Properties predicted by machine learning (not first-principles results):

Calculations on the (40-1) surface of Ir6ZnIn4Al [C2/m] with ML-r2SCAN yield a surface energy γ of 1.6 J m⁻².

Calculations on a (100)-oriented Mn3SbTe2 surface [#8] with ML-r2SCAN yield a surface energy γ of 0.3 J m⁻².

Calculations on a (112)-oriented NdIr2Ge2 surface [#129] with ML-r2SCAN yield a surface energy γ of 1.4 J m⁻².

Calculations on a (100)-oriented Hf2Ta2N3 surface [#12] with ML-r2SCAN yield a surface energy γ of 2.7 J m⁻².

Calculations on a (11-20)-oriented Ca2Si(BF4)2F6 surface [#146] with ML-r2SCAN yield a surface energy γ of 0.3 J m⁻².

Calculations on a (100)-oriented Y6Rh3Pt surface [#11] with ML-r2SCAN yield a surface energy γ of 1.0 J m⁻².

Calculations on a (10-1)-oriented Ca16CeZr15O48 surface [#2] with ML-r2SCAN yield a surface energy γ of 1.3 J m⁻².

With ML-r²SCAN+rVV10, we obtain for the (010) surface of HgZnTe2 [Pmc21] a surface energy γ of 0.3 J m⁻².

With ML-r²SCAN+rVV10, we obtain for a (120)-oriented ZnBeS2 surface [#29] a surface energy γ of 0.7 J m⁻².

With ML-r2SCAN, we obtain for a (10-14)-oriented Lu2CaGeO6 surface [#148] a surface energy γ of 1.1 J m⁻².

With ML-r2SCAN, we obtain for a (30-31)-oriented Fe5Co6Zn surface [#187] a surface energy γ of 2.5 J m⁻².

With ML-r2SCAN, we obtain for the (001) surface of LaRuSe [P4/nmm] a surface energy γ of 0.4 J m⁻².

Calculations on a (010)-oriented Sr3Pr3Ge2S8Br7 surface [#63] with ML-r²SCAN+rVV10 yield a surface energy γ of 0.4 J m⁻².

With ML-LDA, we obtain for a (010)-oriented W3Ge surface [#71] a surface energy γ of 2.5 J m⁻².

Calculations on a (1-21)-oriented Mg3Zr4Si6Ir4 surface [#1] with ML-r2SCAN yield a surface energy γ of 1.7 J m⁻².

With ML-r2SCAN, we obtain for a (010)-oriented La4CuGe3 surface [#25] a surface energy γ of 0.7 J m⁻².

Calculations on a (102)-oriented LaIr4Ge6 surface [#121] with ML-r2SCAN yield a surface energy γ of 1.3 J m⁻².

Calculations on the (10-12) surface of Tm [P63/mmc] with ML-r2SCAN yield a surface energy γ of 1.2 J m⁻².

Calculations on a (010)-oriented Ba5Fe4S11 surface [#31] with ML-r²SCAN+rVV10 yield a surface energy γ of 0.6 J m⁻².

With ML-r2SCAN, we obtain for a (201)-oriented MgIn9Bi2 surface [#123] a surface energy γ of 0.3 J m⁻².

Calculations on the (111) surface of Sc4Ti4AuRu6Ni [Fm-3m] with ML-PBEsol yield a surface energy γ of 2.3 J m⁻².

Calculations on the (11-22) surface of CsBeP [P63/mmc] with ML-r2SCAN yield a surface energy γ of 0.3 J m⁻².

With ML-r2SCAN, we obtain for a (100)-oriented SrNi surface [#63] a surface energy γ of 0.5 J m⁻².

With ML-r²SCAN+rVV10, we obtain for the (11-23) surface of Cr3Se8 [R-3] a surface energy γ of 0.7 J m⁻².

Calculations on a (110)-oriented ScFe2B6 surface [#71] with ML-r2SCAN yield a surface energy γ of 2.3 J m⁻².

Calculations on a (010)-oriented ScSbO4 surface [#2] with ML-r2SCAN yield a surface energy γ of 1.2 J m⁻².

With ML-r2SCAN, we obtain for the (310) surface of Y3Pd2 [P4/mbm] a surface energy γ of 1.1 J m⁻².

With ML-r2SCAN, we obtain for a (100)-oriented Al3V surface [#63] a surface energy γ of 1.6 J m⁻².

Calculations on a (001)-oriented Sr2ZnSi surface [#38] with ML-r2SCAN yield a surface energy γ of 0.4 J m⁻².

With ML-r²SCAN+rVV10, we obtain for a (10-11)-oriented CdZn4Se4S surface [#160] a surface energy γ of 0.6 J m⁻².

Calculations on a (01-11)-oriented Rb2HfF6 surface [#164] with ML-r2SCAN yield a surface energy γ of 0.2 J m⁻².

Calculations on a (100)-oriented CaAuGa6 surface [#123] with ML-r2SCAN yield a surface energy γ of 0.8 J m⁻².